Values estimated by a neural network for known or invented materials (not calculations).

- Sn4V2B18Se27 in P1, triclinic, 300 K: ML-r2SCAN+rVV10 volumetric specific heat at constant volume 1.70 MJ/(m³ K)
- Sm4NaCs3Te8 in R-3m, rhombohedral, 300 K: ML-r2SCAN+rVV10 volumetric specific heat at constant volume 1.06 MJ/(m³ K)
- MgBa3Te4 in Cmmm, orthorhombic, 300 K: ML-r2SCAN+rVV10 volumetric specific heat at constant volume 1.04 MJ/(m³ K)
- BaCaSe2 in Cmcm, at 300 K: ML-r2SCAN+rVV10 volumetric specific heat at constant volume 1.27 MJ/(m³ K)